Compound  Space group  System  Method  Remark  Result
C8H11N3O4Zn  P-1  -  ML-r2SCAN  -  static dielectric constant κ 4.30
CeTiO4  P1, no. 1  -  ML-HSE06  -  estimated energy band gap 3.31 eV
(010) Ti3Ge7O20 surface  Cmmm, no. 65  -  ML-r2SCAN  -  E_vac − E_VBM 7.94 eV
(001) V2NiPt3 surface  Pmm2, no. 25  -  ML-r2SCAN  -  vacuum work function 5.08 eV
Ga  Fm-3m  dilute Pr solute  ML-r2SCAN  -  solution energy referenced to the solute's elemental chemical potential -0.88 eV
YCo3(CO3)4  R32  -  ML-r2SCAN  -  static dielectric constant κ 11.0
Au (110) (Fm-3m) with a MgF2 (110) (P42/mnm) overlayer  -  -  ML-r²SCAN+rVV10  this method failed a lab check  work of separation 0.53 J m-2
(100) Ag2SiTeS2 surface  Imm2, no. 44  from the bulk band edges  ML-HSE06  -  E_vac − E_VBM 5.73 eV